crystal & method & remark & formation energy relative to the pure elements [eV/atom] \\
\hline
amorphous In–Mg–Si–O (24.4 at.% In, 12 at.% Mg, 5 at.% Si and 58.6 at.% O) & ML-r2SCAN+rVV10 & a learned potential made the glass & -2.2 \\